Estimates for ideal, clean interfaces

Cu3Ge (001) on a CuInO2 (11-20) substrate by ML-r2SCAN+rVV10 (remark: this method failed a lab check: work of separation) → separation work 1.36 J m⁻²
Ca (111) on a Nb3Si2 (100) substrate by ML-r2SCAN+rVV10 → separation work 2.01 J m⁻²
Ta2Si (101) on a TaB2 (0001) substrate by ML-r2SCAN+rVV10 → separation work 4.68 J m⁻²
TiSe (10-10) on a Pt2Ge3 (201) substrate by ML-r2SCAN+rVV10 → separation work 1.45 J m⁻²
PrB6 (111) on an AlPO4 (0001) substrate by ML-r2SCAN+rVV10 (remark: this method failed a lab check: work of separation) → separation work 1.18 J m⁻²
MgAl2O4 (111) on a TlF3 (010) substrate by ML-r2SCAN+rVV10 → separation work 2 J m⁻²
NbSe3 (10-1) on a BaS3 (101) substrate by ML-r2SCAN+rVV10 (remark: this method failed a lab check: work of separation) → separation work 0.37 J m⁻²
AuSn (10-10) on a CaGeN2 (001) substrate by ML-r2SCAN+rVV10 (remark: this method failed a lab check: work of separation) → separation work 1.42 J m⁻²
TaTe4 (100) on a GaPO4 (10-12) substrate by ML-r2SCAN+rVV10 (remark: this method failed a lab check: work of separation) → separation work 0.42 J m⁻²
CrB4 (001) on a Tc (0001) substrate by ML-r2SCAN+rVV10 → separation work 5.31 J m⁻²
Pm-3m CoGa(110) on P21/m TiS3(10-1) by ML-r2SCAN+rVV10 (remark: this method failed a lab check: work of separation) → separation work 1.09 J m⁻²
CoAl(110) on Mo-ended Mo3Si(110) (A15 structure) by ML-r2SCAN+rVV10 (remark: this method has passed no lab check, and failed one on pairs that react) → ideal work of separation (W_sep) 4.49 J m⁻²
Cmcm CaAg(001) on I-42m Cu2CdSiTe4(001) by ML-r2SCAN+rVV10 (remark: this method failed a lab check: work of separation) → separation work 1.33 J m⁻²
Ca (100) on a VP (10-10) substrate by ML-r2SCAN+rVV10 → separation work 1.98 J m⁻²
Cu3Au (110) on a MnIr (112) substrate by ML-r2SCAN+rVV10 → separation work 4.12 J m⁻²
FeAl3Si2 (110) on a TaSi2 (0001) substrate by ML-r2SCAN+rVV10 → separation work 3.16 J m⁻²